# Machine-learning estimates (not calculations)

We ran ML-DFT (r2SCAN) on Y6Ni2Cu (Immm) and found that its formation energy is -0.21 eV per atom.
We ran ML-DFT (r2SCAN) on NaScGe2O6 (R3) and found that its formation energy is -2.35 eV per atom.
We ran ML-r²SCAN+rVV10 on Rb<sub>2</sub>ZrBi<sub>3</sub>Br<sub>12</sub> (C2/m) and found that its formation energy is -1.20 eV per atom.
When Zr<sub>4</sub>OsRu (P3m1) is calculated with ML-r²SCAN+rVV10, the formation energy is -0.41 eV per atom.
We ran ML-DFT (r2SCAN) on La<sub>2</sub>PtZn (P2<sub>1</sub>/m) and found that its formation energy is -0.78 eV per atom.
When TaMnCrTe<sub>3</sub>S<sub>2</sub> (P-6m2) is calculated with ML-DFT (r2SCAN), the formation energy is -0.63 eV per atom.
When Nd<sub>4</sub>As<sub>2</sub>S<sub>3</sub> (Immm) is calculated with ML-DFT (r2SCAN), the formation energy is -2.09 eV per atom.
We ran ML-hybrid DFT (HSE06) on Sm<sub>3</sub>Al<sub>5</sub>O<sub>12</sub> (Ia-3d) and found that its formation energy is -3.38 eV per atom.
We ran ML-DFT (r2SCAN) on KNb<sub>3</sub>O (Pm-3m) and found that its formation energy is -0.53 eV per atom.
We ran ML-DFT (r2SCAN) on Ga<sub>3</sub>Cu<sub>4</sub>Zn (Pmmm) and found that its formation energy is -0.05 eV per atom.
We ran ML-r²SCAN+rVV10 on Rb<sub>2</sub>LiGdI<sub>6</sub> (Fm-3m) and found that its formation energy is -1.61 eV per atom.
When BaCoIO<sub>6</sub> (P312) is calculated with ML-DFT (r2SCAN), the formation energy is -1.40 eV per atom.